Surrogate-model predictions

Compound & Functional & Interface separation energy [J m-2] \\
\hline
Cu3Sn(001) [Pmmn]/Zr5Al3C(10-10) [P63/mcm] junction & ML-r²SCAN+rVV10 & 2.58 \\